Surrogate-model predictions

alpha-gallium nitride, vanadium in an interstitial position next to a Hf dopant on a Ga site; estimated DFT-HSE06; complex binding energy ((Hf_Ga–vanadium_i)•• formed from Hf_Ga• + vanadium_i•, isolated defects minus complex) -0.17 eV